Estimated by a model fitted to DFT

CuAu-I ordered In0.5Ga0.5As (space group P-4m2), Y-K pair (Y_Ga–K_i), alloy with ordered site occupancy
functional: ML-HSE
pairing energy (neutral pair from neutral constituents, positive if bound): 0.09 eV

w-AlN, Mg-Fe pair (Mg_Al–Fe_i)
functional: ML-predicted HSE
pairing energy (EF = Ev + Eg/2, positive if bound): 0.89 eV

4H-SiC, vacancy-Cr pair (V_Si–Cr_i)
functional: ML-predicted HSE
pairing energy (V_Si²⁻ + Cr_i⁰ → (V_Si–Cr_i)²⁻, positive if bound): 4.86 eV

α-quartz GeO2 (space group P3121), Sc on Ge's site next to Zr on Ge's site
functional: surrogate HSE
pairing energy (Sc_Ge⁻ + Zr_Ge⁰ → (Sc_Ge–Zr_Ge)⁻, positive if bound): 0.04 eV

wurtzite GaN, F-Li pair (F_N–Li_i)
functional: ML-HSE
pairing energy (F_N²⁺ + Li_i⁺ → (F_N–Li_i)³⁺, positive if bound): -1.01 eV

beta-Si3N4, La-Mg pair (La_Si–Mg_Si)
functional: surrogate HSE
pairing energy (neutral pair from neutral constituents, positive if bound): 1.59 eV

alpha-Al2O3, N-Ta pair (N_O–Ta_Al)
functional: ML-HSE
pairing energy (N_O⁻ + Ta_Al²⁻ → (N_O–Ta_Al)³⁻, positive if bound): -0.51 eV

wurtzite ZnO (space group P63mc), Sn on Zn's site next to interstitial F
functional: ML-estimated HSE
pairing energy (p-type limit, EF = Ev, positive if bound): 0.31 eV

β-Ga2O3 (space group C2/m), P on O's site next to interstitial Ni
functional: surrogate HSE
pairing energy (n-type limit, EF = Ec, positive if bound): 0.54 eV

alpha-SnO, Mg-Na pair (Mg_Sn–Na_Sn)
functional: ML-predicted HSE
pairing energy (Mg_Sn⁰ + Na_Sn⁻ → (Mg_Sn–Na_Sn)⁻, positive if bound): 0.15 eV

bixbyite In2O3, Lu-Zn pair (Lu_In–Zn_In)
functional: estimated HSE
pairing energy (Lu_In⁰ + Zn_In⁺ → (Lu_In–Zn_In)⁺, positive if bound): 0.13 eV

diamond-cubic Ge, Bi-Cr pair (Bi_Ge–Cr_i)
functional: ML-HSE
pairing energy (Bi_Ge⁺ + Cr_i⁰ → (Bi_Ge–Cr_i)⁺, positive if bound): 0.21 eV